A fitted model's guesses for possibly hypothetical materials (not simulated directly):

* amorphous La0.75Zr0.13Hf0.12O1.625: ML-r2SCAN+rVV10 (remark: a learned potential made the glass) Young's modulus 90 GPa
* amorphous Ga0.25Ge0.16As0.27Se0.32: ML-r2SCAN+rVV10 (remark: a learned potential made the glass) Young's modulus 43.6 GPa